Formula; Theory; Remark; Result
glassy Zr₇Si₉₃ (at.%); ML-r²SCAN+rVV10; a learned potential made the glass; modulus of elasticity in tension 100 GPa
monolayer GaS on Ga(010); ML-r²SCAN+rVV10; -; ideal work of separation (unrelaxed) 0.23 J/m^2